- chalcopyrite MgGeAs2(001) covered by tetragonal MgAs4(100): ML-r2SCAN+rVV10 with HSE06 band edges electron barrier from the substrate into the film -0.1 eV
- LaPd3Mg8 (R-3m): ML-DFT-r2SCAN net spin moment 0.00 μB per atom
- hexagonal TaRu2 (P63/mmc): ML-DFT-r2SCAN maximum on-site magnetic moment 0.26 Bohr magnetons
- orthorhombic HoOsB2 (Pnma): ML-DFT-r2SCAN (remark: 4f moments left out) spin polarisation P(E_F) 2 %
- film of hexagonal YCuO2(11-22) on cubic GaAs(110): ML-r2SCAN+rVV10 interface dipole -1.0 eV
- rhombohedral Hg3Al2Se6 (R3), T = 300 K: ML-DFT-r2SCAN volumetric heat capacity at constant volume 1.4 MJ/(m³ K)
- rhombohedral Ru4Ni2Ir (R-3m): ML-DFT-r2SCAN reflectivity at 450 nm 74 %
- monoclinic CdAl2TeO6 (C2/c): ML-DFT-r2SCAN vib. free energy (1000 K) -199 meV atom⁻¹
- tetragonal ZnSnRu4Pt2Rh2 (I4/mmm): ML-DFT-r2SCAN interband contribution to ε_2 at 5 eV 6.4
- triclinic C31H41BrSnN5O (P1): ML-r2SCAN+rVV10 shifted to the HSE06 gap photon energy hν at the 10 per micron onset of direct absorption 3.3 eV
- cubic RbK2RhH6 (Fm-3m): ML-r2SCAN+SOC spin splitting of the valence band 0.0 meV
- tetragonal Ag2HgTiS4 (I-4): ML-DFT-r2SCAN maximum piezoelectric energy-harvesting figure of merit (FOM) 3.0 GPa
- triclinic CaBi6V4O20 (P-1), substitutional Mo on the vanadium site (Mo(V)), growth conditions giving the lowest defect formation energy: ML-r2SCAN with HSE06 band edges (remark: further charges may be stable) formation energy at the VBM for charge state +1 -2.5 eV
- Eu3FeCd3Ge2 (P-62m): ML-DFT-r2SCAN T_Debye 235 K
- tetragonal NaNiBS3 (P4322): ML-DFT-r2SCAN elastic tensor component C44 7 GPa
- orthorhombic Sc11Ga20VO48 (F222): ML-r2SCAN shifted to the HSE06 gap static refractive index n(0) 1.9